ML estimates for materials that may not exist

At the ML-r2SCAN+rVV10 level, Ga5AgTe8 (P-42m, no. 111) (temperature: 300) shows an average lattice thermal conductivity κ_L at 300 K without isotope scattering (Boltzmann transport equation, r2SCAN) of 2.67 W/m-K. According to ML-r2SCAN+rVV10, SnBeSbP (Cc, no. 9) (at 300 K) has a monoisotopic lattice thermal conductivity of 23.2 W/m-K.